Calculated results with some random noise added

monoclinic HfO₂, Ba_Hf–Sn_Hf complex | approximate HSE (remark: the host may rearrange around Ba_Hf–Sn_Hf(0); the host may rearrange around Ba_Hf(0)) | binding energy (positive if they attract) (Ba_Hf(0) + Sn_Hf(0) → Ba_Hf–Sn_Hf(0)) 0.6 eV